Estimated by a model fitted to DFT

Calculations on R-3c Ni3C(01-12) grown on I4/mcm Ta2Si(112) with estimated r2SCAN+rVV10 yield an interfacial work of separation of 5.45 J/m2.

With estimated r2SCAN+rVV10, we obtain for V-terminated VB2(0001) covered by Mg(0001) (remark: this method has passed no lab check, and failed one on pairs that react) an interfacial work of separation of 2.87 J/m2.

With estimated r2SCAN+rVV10, we obtain for Fm-3m ThN(100) on Fm-3m Pd(111) an interfacial work of separation of 3.96 J/m2.

Calculations on Pnma TiB(001) on C2/m GaTe(20-1) with estimated r2SCAN+rVV10 (remark: this method failed a lab check: work of separation) yield an interfacial work of separation of 0.95 J/m2.

Calculations on F-43m NiMnSb(111) grown on R-3m Bi2GeTe4(0001) with estimated r2SCAN+rVV10 (remark: this method failed a lab check: work of separation) yield an interfacial work of separation of 1.47 J/m2.

With estimated r2SCAN+rVV10, we obtain for P63/mmc MnAs(10-10) on Cmcm BaPdS2(110) (remark: this method failed a lab check: work of separation) an interfacial work of separation of 0.64 J/m2.

With estimated r2SCAN+rVV10, we obtain for Pnma Ca2SiO4(100) grown on Fm-3m NaBr(100) an interfacial work of separation of 0.59 J/m2.

Calculations on P-3m1 Co2AlSi2(0001) grown on P-421m BaS3(101) with estimated r2SCAN+rVV10 (remark: this method failed a lab check: work of separation) yield an interfacial work of separation of 1.07 J/m2.